Surrogate-model predictions

film of tetragonal MnPd(101) on tetragonal BaNb4O6(001)
functional: surrogate r²SCAN+rVV10
separation work: 1.58 J/m^2

film of D0a Cu3Al(001) on cubic YP(100)
functional: surrogate r²SCAN+rVV10
separation work: 1.99 J/m^2

film of TiSi2(001) (Fddd) on γ-KNO3(11-20)
functional: surrogate r²SCAN+rVV10
remark: this method failed a lab check: work of separation
separation work: 1.32 J/m^2

film of orthorhombic VB(010) on orthorhombic RuAs2(101)
functional: surrogate r²SCAN+rVV10
remark: this method failed a lab check: work of separation
separation work: 3.91 J/m^2

Fm-3m La(100) on P-3m1 Ta2C(0001)
functional: surrogate r²SCAN+rVV10
separation work: 2.89 J/m^2

Ccce AuSn4(010) on Pm-3m ScPd3(100)
functional: surrogate r²SCAN+rVV10
separation work: 2.67 J/m^2

Ca(001) deposited on Al2O3(100) (β-gallia type)
functional: surrogate r²SCAN+rVV10
remark: this method failed a lab check: a work of adhesion's change between two substrates
ideal work of separation (W_sep): 0.44 J/m^2

film of cubic SrSe(100) on cubic SrTiO3(100)
functional: surrogate r²SCAN+rVV10
separation work: 0.69 J/m^2

film of tetragonal HgI2(001) on cubic Tl2PtCl6(100)
functional: surrogate r²SCAN+rVV10
separation work: 0.15 J/m^2

P63/mmc Tl(10-10) on P4/nmm HfSiS(001)
functional: surrogate r²SCAN+rVV10
separation work: 0.53 J/m^2

P6/mmm LaGa2(10-11) on P63/mmc K3Sb(10-10)
functional: surrogate r²SCAN+rVV10
remark: this method failed a lab check: work of separation
separation work: 0.73 J/m^2

film of cubic BAs(110) on K2NiF4-type Ba2ZrS4(101)
functional: surrogate r²SCAN+rVV10
separation work: 0.66 J/m^2

film of cubic Ca(110) on tetragonal Zn3P2(001)
functional: surrogate r²SCAN+rVV10
remark: this method failed a lab check: work of separation
separation work: 1.91 J/m^2

film of Cu3Au-type VIr3(100) on cubic Na2S(111)
functional: surrogate r²SCAN+rVV10
remark: this method failed a lab check: work of separation
separation work: 1.19 J/m^2

film of cubic SrO(100) on monoclinic YNbO4(010)
functional: surrogate r²SCAN+rVV10
separation work: 0.7 J/m^2

film of tetragonal Cr5B3(112) on rhombohedral LaCuO2(01-12)
functional: surrogate r²SCAN+rVV10
remark: this method failed a lab check: work of separation
separation work: 2.56 J/m^2